Estimated by a model fitted to DFT

HfO2 [Pca21], F on O's site next to interstitial vanadium (V, which isn't a vacancy) by ML-HSE06 hybrid DFT (remark: shallow levels aren't counted) -> acceptor level (0/-) above E$_{v}$ 5.16 eV